Rough figures, taken from calculations and perturbed at random.

For the conduction-band edge of the second layer above that of the first layer for the ZnTe/InAs heterojunction, pseudomorphic on InAs(110) (remark: this method failed a lab check: barrier for electrons), the approximate HSE06 with spin–orbit coupling value is about -1.76 eV.
We consider the point defect Li_Ga in monoclinic gallia, for which the approximate HSE06 (0/+) CTL below the CBM is 3.46 eV.
For a system consisting of a solid solution of gallium in ruthenium at a temperature of 800 K, the approximate r2SCAN GB segregation free energy is about -0.71 eV.
Approximate r2SCAN puts the migration barrier along [0 1 0] for Cu migration by the interstitial mechanism in YF3 (Pnma, orthorhombic, charge +1) at about 0.99 eV.
For a vacancy of Si next to interstitial F in zinc-blende SiGe (F-43m, an ordered alloy) (remark: v_Si–F_i(-1) can rearrange into a lower defect; v_Si–F_i(-2) can rearrange into a lower defect), approximate r2SCAN gives the (2−/−) CTL above the VBM as 1.09 eV.
The approximate r²SCAN+rVV10 with HSE06 band edges result for the conduction-band edge of the top layer above that of the bottom layer of a bilayer with PtTeSe on top of SnSe2 is 0.5 eV.
Within the approximate HSE06 approximation, the metastable (+/2+) CTL above the VBM for the point defect S_O in β-gallia (C2/m) takes the value about 2.05 eV.
